ML estimates for known or invented materials

We ran ML-r²SCAN on Pb2TmCu3O6 in P4/mmm and found that its valence-band hole effective mass is 1.65 m_0.
We ran an ML model of a learned potential on amorphous Si58Al28La14 oxide and found that its dens. is 2.97 g/cm³.